Throughout this document, values are a machine-learned model's estimates of what the named functional would produce, not calculations or measurements. Some random noise has been added.

For F on O's site next to Hf on Al's site in α-Al2O3 (R-3c), the binding energy (positive if they attract) (between neutral defects) at the ML-hybrid DFT (HSE06) level of theory is 0.5 eV.
As for substitutional As on the Mo site next to Ag occupying one Te site in ML MoTe<sub>2</sub>, the binding energy (neutral pair relative to its separate neutral parts, positive if bound) with ML-hybrid DFT (HSE06) comes out at about 1.5 eV.
For a complex of a Si atom occupying a Ga lattice site and interstitial Nb (Si_Ga–Nb_i) in zinc-blende gallium antimonide (F-43m, #216), the ML-hybrid DFT (HSE06) complex binding energy for neutral defects (isolated defects minus complex) is 0.3 eV.
When hydrogen incorporated on the antimony sublattice complexed with chromium incorporated on the gallium sublattice (HSb–CrGa) in zinc-blende GaSb is treated with ML-hybrid DFT (HSE06), the association energy for neutral pair from neutral constituents (energy released on pairing) is 0.61 eV.
Density functional theory with ML-hybrid DFT (HSE06) puts the pair binding energy (neutral pair from neutral constituents, isolated defects minus complex) for the Ag_i–Ru_Sn center in cassiterite (tin dioxide) at about 2.2 eV.
The pair binding energy for neutral defects (energy cost of separating the pair) that ML-hybrid DFT (HSE06) assigns to a hafnium–fluorine defect pair (Hf(i)–F(Se)) in 2H-tungsten(IV) selenide is about 2.2 eV.
[ML-hybrid DFT (HSE06)] The pair binding energy (neutral charge states, negative if unbound) for N substituting for Mo adjacent to one Na atom adsorbed on the sheet in ML MoTe<sub>2</sub> is 1.8 eV.
When a complex of a cobalt interstitial and a vanadium interstitial in InGaZnO4 (indium gallium zinc oxide) (P2/m, an ordered alloy) is treated with ML-hybrid DFT (HSE06), the complex binding energy (neutral defects, > 0 is attractive) is 0.9 eV.
In ML-hybrid DFT (HSE06), the binding energy of the complex (neutral defects, positive if bound) associated with an interstitial tungsten atom paired with yttrium substituting for boron in h-BN (#194) is 1.1 eV.
At the ML-hybrid DFT (HSE06) level, the E_bind (positive if bound) for neutral pair from neutral constituents for P on N's site next to Ta on B's site in BN (F-43m) is -0.18 eV.
Using ML-hybrid DFT (HSE06), we find that the binding energy (positive if they attract) (between neutral defects) for the (Sc_B–Cr_i) defect complex in cubic boron arsenide is 1.8 eV.
If you need the binding energy (positive if they attract) (between neutral defects) for a vacancy of Cu next to P on Cu's site in Cu2O (Pn-3m), ML-hybrid DFT (HSE06) gives 2.4 eV.
With the ML-hybrid DFT (HSE06) functional, the binding energy E_b (positive if bound) for neutral defects for the boron–yttrium complex (Bᵢ–Y_Zn) in cubic ZnTe works out to about 1.1 eV.
ML-hybrid DFT (HSE06) binding energy of the complex (> 0 is attractive) for neutral pair from neutral constituents for P on O's site next to interstitial Nb in α-quartz SiO2 (P3221): about 5.06 eV.
In the ML-hybrid DFT (HSE06) description of As on Al's site next to interstitial Ti in rhombohedral LaAlO3 (R-3c), the binding energy of the complex (neutral pair from neutral constituents, positive if bound) is about 1.4 eV.
In ML-hybrid DFT (HSE06), the binding energy (positive if they attract) (between neutral defects) associated with Mg on Si's site next to Pd on Si's site in beta-Si3N4 (P63/m) is about 1.5 eV.
